Output of a DFT surrogate for possibly hypothetical materials (not first-principles results).

ML-DFT-r2SCAN gives O₁₁Se₄Sr₃ (space group P1̄) (remark: without LO-TO splitting) an ω_max(Γ) of 859 1/cm.
ML-DFT-r2SCAN predicts that Sr3FeN3 (space group P21/c) (remark: without LO-TO splitting) has an ω_max(Γ) of 657 1/cm.